Output of a DFT surrogate for known or invented materials.

Ca6Mg5Al (space group Immm) was studied in ML-r2SCAN, where its plasma frequency equals 4.46 eV.
Within ML-r2SCAN, tetragonal MgMn₄Rh₅ (space group #123) is found to have a plasma frequency of 4.07 eV.
hexagonal Mo₅N₆ (space group #194) was studied in ML-r²SCAN, from the Fermi surface, where its direction-averaged plasma frequency equals 2.36 eV.
Within ML-r2SCAN, monoclinic Nb₄CoSi₄ (space group #6) is found to have a plasma frequency of 2.20 eV.
orthorhombic PdMn₄P₂ (space group #65) was studied in ML-r2SCAN, where its plasma frequency equals 2.53 eV.
Hf2Ga3Al3 (space group Pmmm) was studied in ML-r2SCAN, where its plasma frequency equals 6.76 eV.
Within ML-r²SCAN, from the Fermi surface, monoclinic OsAs₂Se (space group #14) is found to have a direction-averaged plasma frequency of 0.96 eV.
monoclinic HfAu₆Ag (space group #12) was studied in ML-r2SCAN, where its plasma frequency equals 4.61 eV.
trigonal HfNb₃Cr₂P₂ (space group #164) was studied in ML-r2SCAN, where its plasma frequency equals 2.57 eV.
AlPd4Pt4 (space group I4/mmm) was studied in ML-r2SCAN, where its plasma frequency equals 5.56 eV.
Within ML-r2SCAN, rhombohedral Ba₃Na₉Sr₁₂Ga₆Sn₄ (space group #166) is found to have a plasma frequency of 1.37 eV.
Within ML-r2SCAN, rhombohedral Fe₂Ir₃ (space group #166) is found to have a Drude plasma frequency calculated with r2SCAN of 5.65 eV.
tetragonal Mn₁₀Al₆V₅P₃ (space group #99) was studied in ML-r2SCAN, where its plasma frequency equals 2.23 eV.
Within ML-r2SCAN, Cu3AgBe2 (space group Imm2) is found to have a plasma frequency of 7.04 eV.
Within ML-r2SCAN, orthorhombic SrMg₅In₂ (space group #71) is found to have a plasma frequency of 4.52 eV.
monoclinic Mg₂ZnCo₂ (space group #15) was studied in ML-r2SCAN, where its plasma frequency equals 3.39 eV.